These calculated values have been blurred a little, so none is exact.

Evaluating the E_bind (energy cost of separating the pair) for neutral pair from neutral constituents for the Hᵢ–F_O complex in monoclinic ZrO₂ with approximate HSE06 hybrid DFT gives 3.21 eV.
Using approximate HSE06 hybrid DFT, we find that the E_bind (energy cost of separating the pair) for neutral pair from neutral constituents for the Y_Hf–F_O complex in monoclinic HfO₂ is 5.58 eV.
In approximate r2SCAN meta-GGA, the ΔE_seg (Si₀.₇₅Ge₀.₂₅ bulk → interface) associated with an interfacial Te_Ge or Te_Si defect in the Si₀.₇₅Ge₀.₂₅/Si(110) heterostructure (at a coverage of 0.6 × 10¹⁴ atoms cm⁻²) (remark: the alloy is an ordered stand-in) is 0.04 eV.
For the E_bind (energy cost of separating the pair) for neutral pair from neutral constituents of the Va_Se–N_Se complex in zincblende ZnSe (F-43m), approximate HSE06 hybrid DFT yields about 1.7 eV.
Checked the approximate HSE06 hybrid DFT E_CBM - E(1+/0) for the Si_B–C_N complex in c-BN and got 5.7 eV.
If approximate HSE06 hybrid DFT is used for C on O's site next to Hf on Zr's site in monoclinic ZrO2 (P21/c), the resulting E(4+/3+) - E_VBM is 2.4 eV.
For CuAu(101) on top of berlinite-structured AlPO₄(10−12), the φBn at the approximate r2SCAN+rVV10 with HSE06 band edges level of theory is 3.29 eV.
